Machine-learning estimates, not calculations

Q: What does estimated HSE give for Ti on Al's site next to Zr on Al's site in θ-Al2O3 (C2/m) (remark: shallow levels aren't counted)?
A: The double donor level (+/2+) above E_v is 3.07 eV.

Q: What does estimated r²SCAN give for interstitial copper diffusion in polar orthorhombic hafnium oxide (charge state 0)?
A: The migration barrier is 1.21 eV.

Task: estimate the ML-HSE result for a pair made of a substitutional arsenic impurity at the nitrogen site and a substitutional sulfur impurity at the nitrogen site in aluminum nitride (AlN) (remark: shallow levels aren't counted).
Answer: double donor level (+/2+) above E_v 0.98 eV

Q: What does surrogate HSE give for a pair made of a substitutional fluorine impurity at the carbon site and a substitutional indium impurity at the silicon site in 4H-silicon carbide (P6_3mc) (remark: shallow levels aren't counted)?
A: The transition level (0/2+) above E_v is 1.54 eV.

Q: What does ML-estimated HSE give for a pair made of a substitutional aluminum impurity at the zirconium site and an oxygen-on-zirconium antisite in monoclinic zirconia?
A: The complex binding energy (positive means attraction) for Al(Zr)^0 + O(Zr)^2+ → (Al(Zr)-O(Zr))^2+ is 0.97 eV.

Q: What does ML-predicted HSE give for a vacancy of Ga next to interstitial N in wurtzite GaN (P63mc)?
A: The complex binding energy (positive means attraction) for Fermi energy at the conduction band edge is 1.62 eV.

Task: estimate the surrogate HSE result for interstitial K next to interstitial Na in alpha-quartz SiO2 (P3221).
Answer: complex binding energy (positive means attraction) for K(i)^+ + Na(i)^+ → (K(i)-Na(i))^2+ -0.96 eV